A machine-learned model estimated all of the following values to approximate the stated functional; they are not calculations or measurements. Some random noise has been added.

This section concerns interstitial Ag at the interface between TiAl and Si(111) (remark: an idealized interface), whose segregation energy in estimated r2SCAN is about -1.46 eV.
Modelling NiGa (CsCl type) on Si(111) with one Sn atom in place of a host Si atom at the interface (remark: an idealized interface) with estimated r2SCAN, one finds that the interface segregation energy (lowest-energy interface site minus semiconductor bulk site) is -0.3 eV.
Density functional theory with estimated r2SCAN puts the segregation energy (minimum dopant energy over interface sites minus its energy within the semiconductor) for the B interstitial at the plane of contact between amorphous Al0.6Ti0.4O1.7 and Si(001) (remark: an idealized interface; a learned potential made the glass) at -1.7 eV.
Modelling Ge at a site normally held by Si at the interface between YC2 and Si(110) (remark: an idealized interface) with estimated r2SCAN, one finds that the dopant segregation energy (best interface site relative to the semiconductor interior, negative if the interface is preferred) is -0.12 eV.
Applied to In on the Ge sublattice at the interface between LaSi2 (ThSi2 type) and Ge(001) (remark: an idealized interface), estimated r2SCAN gives the bulk-to-interface transfer energy (dopant energy at the best interface site minus that in the semiconductor) as -0.9 eV.
According to estimated r2SCAN, the segregation energy per atom (most stable interface position minus a position inside the semiconductor) for Te on the Si sublattice at the interface that Si(110) forms with IrSn2 (relaxed from COD 9009019) (remark: an idealized interface) equals -1.64 eV.
